an ML model of a dielectric-dependent hybrid + spin-orbit coupling gives the interface of SrSnO3 with K0.5Ag0.5Ta0.25Nb0.75O3, coherently strained to (001)-oriented LaScO3 (remark: this method failed a lab check) a valence-band offset (SrSnO3 minus K0.5Ag0.5Ta0.25Nb0.75O3) of -0.90 eV.

an ML model of a dielectric-dependent hybrid + spin-orbit coupling gives the interface of PbSnO3 with KNbO3, coherently strained to (001)-oriented KTaO3 (remark: this method failed a lab check) a valence-band offset (PbSnO3 minus KNbO3) of 0.41 eV.

an ML model of a dielectric-dependent hybrid + spin-orbit coupling gives the interface of PbTiO3 with BaHf0.25Ge0.75O3, coherently strained to (001)-oriented SrTiO3 (remark: this method failed a lab check) a valence-band offset (PbTiO3 minus BaHf0.25Ge0.75O3) of 1.31 eV.

an ML model of a dielectric-dependent hybrid + spin-orbit coupling predicts that the interface of La0.5Y0.5ScO3 with Y0.5Bi0.5ScO3, coherently strained to (001)-oriented KTa0.5Sb0.5O3 (remark: this method failed a lab check) has a valence-band offset (La0.5Y0.5ScO3 minus Y0.5Bi0.5ScO3) of -0.91 eV.

an ML model of a dielectric-dependent hybrid + spin-orbit coupling predicts that the interface of KTa0.5Nb0.5O3 with Ca0.5Pb0.5ZrO3, coherently strained to (001)-oriented KTaO3 (remark: this method failed a lab check) has a valence-band offset (KTa0.5Nb0.5O3 minus Ca0.5Pb0.5ZrO3) of -1.06 eV.

an ML model of a dielectric-dependent hybrid + spin-orbit coupling gives the interface of AgTaO3 with KNbO3, coherently strained to (001)-oriented LaScO3 (remark: this method failed a lab check) a valence-band offset (AgTaO3 minus KNbO3) of 0.31 eV.

an ML model of a dielectric-dependent hybrid + spin-orbit coupling gives the interface of LaGaO3 with KTa0.5Sb0.5O3, coherently strained to (001)-oriented SrZr0.25Ti0.75O3 (remark: this method failed a lab check) a valence-band offset (LaGaO3 minus KTa0.5Sb0.5O3) of 0.37 eV.

an ML model of a dielectric-dependent hybrid + spin-orbit coupling predicts that the interface of β-(Al0.125Ga0.875)2O3 with β-Al0.75In0.5Ga0.75O3, coherently strained to (−201)-oriented β-Al0.5In0.5GaO3 (remark: this method failed a lab check) has a valence-band offset (β-Al0.25Ga1.75O3 minus β-Al0.75In0.5Ga0.75O3) of -0.15 eV.

an ML model of a dielectric-dependent hybrid + spin-orbit coupling predicts that the interface of β-(Al0.75In0.25)2O3 with β-(Al0.25Ga0.75)2O3, coherently strained to (001)-oriented β-AlSc0.5Ga0.5O3 (remark: this method failed a lab check) has a valence-band offset (β-Al1.5In0.5O3 minus β-Al0.5Ga1.5O3) of -0.17 eV.

an ML model of a dielectric-dependent hybrid + spin-orbit coupling gives the interface of SrHf0.75Ti0.25O3 with BaTiO3, coherently strained to (001)-oriented KTaO3 (remark: this method failed a lab check) a valence-band offset (SrHf0.75Ti0.25O3 minus BaTiO3) of -0.63 eV.

an ML model of a dielectric-dependent hybrid + spin-orbit coupling predicts that β-Al0.75Ga1.25O3/β-Al1.5In0.5O3 on β-In0.25Ga1.75O3(010) (remark: this method failed a lab check) has a valence-band offset (β-Al0.75Ga1.25O3 minus β-Al1.5In0.5O3) of 0.28 eV.

an ML model of a dielectric-dependent hybrid + spin-orbit coupling predicts that the interface of β-Al1.25In0.25Ga0.5O3 with β-(Al0.75Ga0.25)2O3, coherently strained to (010)-oriented β-Al0.25Ga1.75O3 (remark: this method failed a lab check) has a valence-band offset (β-Al1.25In0.25Ga0.5O3 minus β-Al1.5Ga0.5O3) of -0.01 eV.

an ML model of a dielectric-dependent hybrid + spin-orbit coupling gives the interface of β-(Al0.625Ga0.375)2O3 with β-Al1.25In0.25Ga0.5O3, coherently strained to (−201)-oriented β-Al1.5Ga0.5O3 (remark: this method failed a lab check) a valence-band offset (β-Al1.25Ga0.75O3 minus β-Al1.25In0.25Ga0.5O3) of -0.27 eV.

an ML model of a dielectric-dependent hybrid + spin-orbit coupling gives AgTa0.25Nb0.75O3/SrZrO3 on PbHfO3(001) (remark: this method failed a lab check) a valence-band offset (AgTa0.25Nb0.75O3 minus SrZrO3) of 1.20 eV.

an ML model of a dielectric-dependent hybrid + spin-orbit coupling gives the interface of Sr0.5Pb0.5TiO3 with La0.5Bi0.5ScO3, coherently strained to (001)-oriented SrTiO3 (remark: this method failed a lab check) a valence-band offset (Sr0.5Pb0.5TiO3 minus La0.5Bi0.5ScO3) of 0.17 eV.

an ML model of a dielectric-dependent hybrid + spin-orbit coupling predicts that the interface of PbHfO3 with YIn0.5Lu0.5O3, coherently strained to (001)-oriented Ba0.5Pb0.5HfO3 (remark: this method failed a lab check) has a valence-band offset (PbHfO3 minus YIn0.5Lu0.5O3) of 0.49 eV.